Estimated by a model fitted to DFT

YOF (R-3m), Cr migration by the interstitial mechanism, rhombohedral, charge +1
functional: surrogate DFT-HSE06
migration barrier: 1.99 eV

rock salt titanium(IV) carbide (Fm-3m, cubic), diffusion of C-site Ta via C vacancies
functional: estimated DFT-r2SCAN
migration barrier: 4.98 eV

α-quartz SiO2 (P3221), Hf on Si's site next to S on O's site
functional: estimated DFT-HSE06
remark: shallow levels aren't counted
transition level above valence band (+1/0): 2.15 eV

gallium monoarsenide (GaAs), (Li_{Ga} + Na_{Ga}) complex
functional: estimated DFT-HSE06
binding energy (positive if they attract) (Li_Ga(-2) + Na_Ga(-2) → Li_Ga–Na_Ga(-4)): -1.18 eV

argutite (germanium(IV) oxide), (As_{Ge} + Hf_{Ge}) complex
functional: ML-DFT-HSE06
remark: shallow levels aren't counted
transition level above valence band (+1/-1): 3.49 eV

c-boron monoarsenide, (As_{B} + I_{As}) complex
functional: surrogate DFT-HSE06
remark: shallow levels aren't counted
transition level above valence band (+2/0): 1.26 eV

θ-Al2O3 (C2/m), C on O's site next to interstitial Mn
functional: estimated DFT-HSE06
remark: shallow levels aren't counted
transition level above valence band (0/-1): 4.93 eV

monoclinic ordered Hf0.5Zr0.5O2 (Pc, monoclinic), (K_{Zr} + v_{O}) complex, ordered alloy structure
functional: surrogate DFT-HSE06
binding energy (positive if they attract) (K_Zr(-1) + v_O(+2) → K_Zr–v_O(+1)): 1.9 eV

hexagonal lanthanum sesquioxide (P-3m1, trigonal), diffusion of O-site Se via O vacancies, net charge 0
functional: ML-DFT-r2SCAN
migration barrier: 1.9 eV

monoclinic zirconium(IV) oxide, (As_{O} + P_{Zr}) complex
functional: estimated DFT-HSE06
remark: shallow levels aren't counted
transition level above valence band (-2/-4): 5.19 eV

aluminium nitride (AlN), (Li_{Al} + Sb_{Al}) complex
functional: estimated DFT-HSE06
binding energy (positive if they attract) (between neutral defects): 6.58 eV

rutile tin(IV) oxide (P42/mnm, tetragonal), (Sb_{Sn} + Co_{i}) complex
functional: ML-predicted DFT-HSE06
binding energy (positive if they attract) (between neutral defects): -0.42 eV

ZrSiO4 (I41/amd), In migration by the interstitial mechanism, zircon-type, charge +1
functional: ML-predicted DFT-r2SCAN
migration barrier: 0.18 eV

zinc monoxide (ZnO), (Sc_{Zn} + Cu_{i}) complex
functional: ML-predicted DFT-HSE06
binding energy (positive if they attract) (Sc_Zn(+1) + Cu_i(+2) → Sc_Zn–Cu_i(+3)): -1 eV

aluminium arsenide (AlAs), (Ag_{Al} + Na_{i}) complex
functional: surrogate DFT-HSE06
binding energy (positive if they attract) (Ag_Al(-2) + Na_i(+1) → Ag_Al–Na_i(-1)): 1.01 eV

polar orthorhombic hafnium(IV) oxide (Pca21, orthorhombic), (Ag_{Hf} + Cu_{Hf}) complex
functional: ML-estimated DFT-HSE06
remark: shallow levels aren't counted
transition level above valence band (-5/-6): 3.47 eV

tetragonal strontium titanium trioxide (I4/mcm, tetragonal), (Be_{Ti} + C_{Ti}) complex
functional: ML-predicted DFT-HSE06
binding energy (positive if they attract) (Fermi level at mid-gap): 0.25 eV

magnesium monoxide (MgO), (Br_{O} + P_{O}) complex
functional: ML-DFT-HSE06
binding energy (positive if they attract) (between neutral defects): 4.38 eV

cadmium(II) telluride (CdTe), (C_{Cd} + Ti_{Cd}) complex
functional: surrogate DFT-HSE06
binding energy (positive if they attract) (C_Cd(+2) + Ti_Cd(0) → C_Cd–Ti_Cd(+2)): 0.35 eV

zircon-type hafnium(IV) silicate, (Mg_{Hf} + Mo_{Si}) complex
functional: ML-predicted DFT-HSE06
remark: shallow levels aren't counted
transition level above valence band (+2/0): 0.3 eV

bixbyite diindium trioxide (Ia-3, cubic), Bi interstitial migration, singly positive
functional: ML-predicted DFT-HSE06
migration barrier: 1.31 eV

β-gallium sesquioxide, (Ga_{i} + Ga_{i}) complex
functional: ML-DFT-HSE06
binding energy (positive if they attract) (Ga_i(+1) + Ga_i(+1) → Ga_i–Ga_i(+2)): 0.38 eV

germanium (Ge), (Cl_{Ge} + Sb_{Ge}) complex
functional: ML-estimated DFT-HSE06
binding energy (positive if they attract) (Cl_Ge(0) + Sb_Ge(+1) → Cl_Ge–Sb_Ge(+1)): 0.88 eV

anatase TiO2 (I41/amd), Zn on Ti's site next to a vacancy of O
functional: ML-DFT-HSE06
binding energy (positive if they attract) (Zn_Ti(-2) + v_O(+2) → Zn_Ti–v_O(0)): 0.78 eV